Crystal & Space group & Theory & Mean electron mass [m_e] \\
\hline
Rh$_2$Ga$_2$SrC$_3$O$_{10}$ & R3m & ML-r2SCAN & 1.7 \\
KTaCl2F4 & P42/mcm & ML-r2SCAN & 18 \\
thallium strontium lanthanum bromide TlSrLaBr$_6$ & P$\bar{3}$1c & ML-r²SCAN+rVV10 & 13 \\
C6H8Cl4N4Pt & C2/c & ML-r²SCAN+rVV10 & 3 \\
cesium potassium indium antimonide CsKIn$_2$Sb$_8$ & P2 & ML-r²SCAN+rVV10 & 0.3 \\
TlVSi$_2$SnO$_{10}$ & P312 & ML-r2SCAN & 1.3 \\
W$_3$MnRbI$_2$Cl$_9$ & P$\bar{3}$ & ML-r²SCAN+U & 8 \\
mercury cadmium sulfide HgCd$_2$S$_3$ & I$\bar{4}$m2 & ML-r²SCAN+rVV10 & 0.11 \\
SnMg$_2$SiAs$_4$ & I$\bar{4}$ & ML-r2SCAN & 0.24 \\
copper indium selenide CuIn$_5$Se$_8$ & C2 & ML-HSE06 with spin-orbit coupling where it matters, over all directions & 0.13 \\
calcium sodium fluoride CaNaF$_6$ & P$\bar{1}$ & ML-r2SCAN & 12 \\
Sr$_4$Ge$_2$Te$_5$Se$_3$ & P1 & ML-r²SCAN+rVV10 & 0.5 \\